# Surrogate-model predictions for known or invented materials (not first-principles results)

formula & space group & method & remark & result \\
\hline
V2MoRh3 & P4/mmm & ML-r2SCAN & - & ΔHf -0.33 eV atom⁻¹ \\
BaZnPF & P4/nmm & ML-r2SCAN & - & average linear thermal expansivity at T = 300 K 15.6 ppm/°C \\
amorphous Mg86Ir14 oxide & - & ML-r2SCAN & a learned potential made the glass & static dielectric constant 11.3 \\
Ga2S5 & P2_1/c & ML-r2SCAN & - & r2SCAN-calculated ε_inf 5.50 \\